{"formula": "MgTa2(As2O7)3", "sg": "P21/c", "xc": "ML-r²SCAN shifted to the HSE06 gap", "Abbe number Vd": 39}
{"formula": "thallium uranium fluoride Tl2UF6", "sg": "Immm", "xc": "ML-r²SCAN+U+rVV10 shifted to the HSE06 gap", "Abbe number Vd": 45}